Output of a DFT surrogate for possibly hypothetical materials

Q: What does ML-r2SCAN+rVV10 give for amorphous Hf54Ta21B15Fe10 oxide (remark: a learned potential made the glass)?
A: The volumetric mass density is 7.9 g/cm³.

Task: estimate the ML-r2SCAN+rVV10 result for amorphous BaO-doped SrO (22 mol% BaO) (remark: a learned potential made the glass).
Answer: volumetric mass density 4.7 g/cm³

Q: What does ML-r2SCAN+rVV10 give for amorphous Zr₀.₇₉Al₀.₁₅Sc₀.₀₆O₀.₇₆N₀.₇₆ (remark: a learned potential made the glass)?
A: The volumetric mass density is 5.2 g/cm³.

Q: What does ML-r2SCAN+rVV10 give for amorphous Te65Pb35 oxide (remark: a learned potential made the glass)?
A: The volumetric mass density is 6.5 g/cm³.

Task: estimate the ML-r2SCAN+rVV10 result for amorphous La₂O₃-Al₂O₃-SiO₂ (molar ratio 50.5:33:16.5) (remark: a learned potential made the glass).
Answer: volumetric mass density 5.1 g/cm³

Task: estimate the ML-r2SCAN+rVV10 result for amorphous Te₇₁Ge₂₂Al₇ (remark: a learned potential made the glass).
Answer: volumetric mass density 5.3 g/cm³

Task: estimate the ML-r2SCAN+rVV10 result for amorphous Ta oxynitride with 50% N (remark: a learned potential made the glass).
Answer: volumetric mass density 8.5 g/cm³

Q: What does ML-r2SCAN+rVV10 give for amorphous HfO₂-doped ZnO (9 mol% HfO₂) (remark: a learned potential made the glass)?
A: The volumetric mass density is 6.1 g/cm³.

Q: What does ML-r2SCAN+rVV10 give for a-SiAlMgLaON (25.4 at.% Si, 7.2 at.% Al, 4.4 at.% Mg, 2.8 at.% La, 40.4 at.% O and 19.9 at.% N) (remark: a learned potential made the glass)?
A: The volumetric mass density is 3.1 g/cm³.

Q: What does ML-DFT (r2SCAN) give for Y₅₅Ti₃₀Cu₁₅ glass (remark: a learned potential made the glass)?
A: The volumetric mass density is 4.8 g/cm³.

Task: estimate the ML-r2SCAN+rVV10 result for amorphous Al₂O₃-HfO₂-Ta₂O₅ (molar ratio 61.7:33.3:5) (remark: a learned potential made the glass).
Answer: volumetric mass density 5.2 g/cm³

Task: estimate the ML-r2SCAN+rVV10 result for amorphous Ni92Ti8 oxide (remark: a learned potential made the glass).
Answer: volumetric mass density 5.6 g/cm³

Q: What does ML-r2SCAN+rVV10 give for amorphous Se₈₅In₁₅ (remark: a learned potential made the glass)?
A: The volumetric mass density is 4.7 g/cm³.

Q: What does ML-r2SCAN+rVV10 give for amorphous BaO-PbO (30 mol% PbO, balance BaO) (remark: a learned potential made the glass)?
A: The volumetric mass density is 6.3 g/cm³.

Q: What does ML-DFT (r2SCAN) give for Fe₄₆Co₄₀Mg₁₄ glass (remark: a learned potential made the glass)?
A: The volumetric mass density is 7.0 g/cm³.

Task: estimate the ML-r2SCAN+rVV10 result for amorphous Hf₀.₈₉Sr₀.₁₁O₀.₇₆N₀.₇₆ (remark: a learned potential made the glass).
Answer: volumetric mass density 9.3 g/cm³

Task: estimate the ML-DFT (r2SCAN) result for amorphous Fe75Si9Co16 (remark: a learned potential made the glass).
Answer: volumetric mass density 7.5 g/cm³

Task: estimate the ML-r2SCAN+rVV10 result for amorphous Sn68Si22Ga8Zn2 oxide (remark: a learned potential made the glass).
Answer: volumetric mass density 5.5 g/cm³

Q: What does ML-r2SCAN+rVV10 give for amorphous In₂O₃-GeO₂ (37.4 mol% GeO₂, balance In₂O₃) (remark: a learned potential made the glass)?
A: The volumetric mass density is 6.4 g/cm³.

Task: estimate the ML-r2SCAN+rVV10 result for amorphous SnO₂-SiO₂-Lu₂O₃-ZnO (molar ratio 70.5:12.6:5.3:11.6) (remark: a learned potential made the glass).
Answer: volumetric mass density 6.3 g/cm³

Task: estimate the ML-r2SCAN+rVV10 result for amorphous La₀.₇₉Y₀.₂₁O₀.₉₆N₀.₃₆ (remark: a learned potential made the glass).
Answer: volumetric mass density 5.9 g/cm³

Q: What does ML-r2SCAN+rVV10 give for amorphous Sb39As25Te36 (remark: a learned potential made the glass)?
A: The volumetric mass density is 5.8 g/cm³.

Task: estimate the ML-r2SCAN+rVV10 result for amorphous Fe54Zr25Ga16Ti5 oxide (remark: a learned potential made the glass).
Answer: volumetric mass density 5.2 g/cm³

Q: What does ML-r2SCAN+rVV10 give for amorphous Y₅₃Te₄₇ (remark: a learned potential made the glass)?
A: The volumetric mass density is 5.4 g/cm³.

Q: What does ML-r2SCAN+rVV10 give for amorphous TiO₂-Al₂O₃-Bi₂O₃-Nb₂O₅ (molar ratio 78:12.2:5.5:4.3) (remark: a learned potential made the glass)?
A: The volumetric mass density is 4.4 g/cm³.

Task: estimate the ML-DFT (r2SCAN) result for amorphous Al61Zr21Si11B7 (remark: a learned potential made the glass).
Answer: volumetric mass density 4.2 g/cm³

Task: estimate the ML-r2SCAN+rVV10 result for amorphous S₄₄Se₄₀Si₁₆ (remark: a learned potential made the glass).
Answer: volumetric mass density 2.8 g/cm³

Q: What does ML-r2SCAN+rVV10 give for amorphous TiO₂-ZrO₂-Bi₂O₃ (molar ratio 55.2:34.3:10.5) (remark: a learned potential made the glass)?
A: The volumetric mass density is 5.6 g/cm³.

Q: What does ML-r2SCAN+rVV10 give for amorphous TiO₂-doped P₂O₅ (21.4 mol% TiO₂) (remark: a learned potential made the glass)?
A: The volumetric mass density is 2.7 g/cm³.

Task: estimate the ML-r2SCAN+rVV10 result for amorphous In55Zn22Si16Zr7 oxide (remark: a learned potential made the glass).
Answer: volumetric mass density 5.8 g/cm³

Q: What does ML-r2SCAN+rVV10 give for amorphous Si₀.₆₇La₀.₃₃O₁.₀₂N₀.₅₅ (remark: a learned potential made the glass)?
A: The volumetric mass density is 4.2 g/cm³.

Q: What does ML-DFT (r2SCAN) give for amorphous Co56B39Ti5 (remark: a learned potential made the glass)?
A: The volumetric mass density is 7.5 g/cm³.